Al2Ga2SiO8 [Imm2], interstitial O
functional: ML-HSE06
remark: further charges may be stable
(+/0) level relative to the valence band maximum: 1.38 eV

Na<sub>4</sub>GeS<sub>4</sub> [P-43m, cubic], (100) surface plane
functional: ML-r2SCAN
ionisation energy: 4.90 eV

GeTe(11-20) [R3m]/K<sub>2</sub>Pt(111) [Fm-3m] stack
functional: ML-r2SCAN+rVV10 with HSE06 band edges
valence band offset of GeTe with respect to K<sub>2</sub>Pt: 0.22 eV

Al<sub>0.375</sub>Ga<sub>0.625</sub>As/In<sub>0.25</sub>Ga<sub>0.75</sub>As<sub>0.3125</sub>P<sub>0.6875</sub> interface (substrate: In<sub>0.375</sub>Al<sub>0.625</sub>As(001))
functional: ML-HSE06 with spin–orbit coupling
remark: this method failed a lab check
valence band offset of Al<sub>0.375</sub>Ga<sub>0.625</sub>As with respect to In<sub>0.25</sub>Ga<sub>0.75</sub>As<sub>0.3125</sub>P<sub>0.6875</sub>: 0.01 eV

PbGeClF3 [P213]
functional: ML-r2SCAN+rVV10
E<sub>f</sub>: -2.12 eV atom⁻¹

TlNbTi<sub>2</sub> [P4/mmm, tetragonal]
functional: ML-r2SCAN
estimated band gap: 0.00 eV

Ca7TaSi2As9 [P-62c]
functional: ML-r2SCAN
bulk modulus B: 54 GPa

Sr2ZnAs2 [Ibam], neutral Sr vacancy, Sr-rich
functional: ML-r2SCAN+rVV10
formation energy: 4.10 eV

amorphous 73TiO<sub>2</sub>-18HfO<sub>2</sub>-9BaO (mol%)
functional: ML-r2SCAN with HSE06's shift
remark: a learned potential made the glass; this method failed a lab check
estimated optical band gap (Tauc): 4.16 eV

FePO4 [P2/c], neutral O vacancy, O-rich
functional: ML-r2SCANh
formation energy: 4.05 eV

Rb4ZnHgSe4 [P21/c]
functional: ML-r2SCAN+rVV10
estimated band gap: 1.89 eV

MoMgLiO<sub>5</sub> [Cm, monoclinic]
functional: ML-r2SCAN+U
bulk modulus B: 46.8 GPa